Estimates, from a fitted model

For each compound: ML-estimated zero-frequency dielectric constant; ML-estimated melting point [K]; ML-estimated formation enthalpy [eV/atom]; ML-estimated band gap [electron volts]
Na4Sc2RuO7 | 12.7, 1546, -2.5, 1.57
GdMg4Ga3O10 | 10.7, 1933, -2.9, 5.09
Ba$_{3}$IF$_{11}$ | 7.6, 966, -3.2, 5.48
Ca2NiMoSe3O12 | 10.8, 1083, -1.8, 3.05
ErTiPO$_{6}$ | 14.9, 1705, -3.3, 3.61
Ca4Yb3ErO10 (Cm) | 17.3, 2298, -3.6, 4.10
Mg$_{0.84}$Fe$_{0.16}$O | 10.5, 2215, -2.8, 3.48
ZnTeO4 | 12.0, 1333, -1.4, 3.30